Estimates, from a fitted model

# ML-estimated heat of formation [eV/at.]
Sn2Mo, -0.05
HoBrO, -3.29
PrOF, -4.16
NiO$_4$Y$_2$, -3.10
Ag$_3$CuSe$_2$, -0.17
HfAs$_5$ (space group P2$_1$/m), -0.42
FeCl, -0.83
Ga3Au, -0.16
YbTmO3, -3.88
Sc$_2$Te$_3$Ga (space group P6$_3$/mmc), -1.16
Zn0.0425Ca0.9575O, -3.23
LuAg$_3$, -0.22
Pr$_2$HgO$_4$, -2.79
LaIr, -0.65
Eu$_2$CdC$_2$NCl$_7$, -1.47
Hg5Br2Cl6O9, -0.38